{"formula": "Ba₂GeO₄", "sg": "I4/mmm", "xc": "ML-r2SCAN meta-GGA", "estimated gap slope with log volume [eV]": -6.72}
{"formula": "francium gold oxide Fr₃AuO", "sg": "Pm-3m", "xc": "ML-r2SCAN+rVV10", "estimated gap slope with log volume [eV]": 1.37}
{"formula": "calcium silver molybdenum oxide CaAgMo₂O₈", "sg": "P2₁", "xc": "ML-r2SCAN+U", "estimated gap slope with log volume [eV]": 0.24}
{"formula": "calcium radium telluride Ca₅RaTe₆", "sg": "C2/m", "xc": "ML-r2SCAN+rVV10", "estimated gap slope with log volume [eV]": 2.77}